ML estimates

## ZnYSe₂O₆ in Pmc2₁
ML-r2SCAN results
E_f: -1.75 eV per atom

## KBiSe₂ in P2₁/m
ML-r²SCAN+rVV10 results
E_f: -0.91 eV per atom

## BiB2O4(OH) in P31
ML-r2SCAN results
E_f: -2.00 eV per atom

## CsMgInAs₂ in C2/m
ML-r²SCAN+rVV10 results
E_f: -0.67 eV per atom